# ML estimates for known or invented materials (not first-principles results)

ML-r2SCAN predicts that the (110) surface of Fe2AlO4 in Fd-3m has a vacuum work function of 4.84 eV.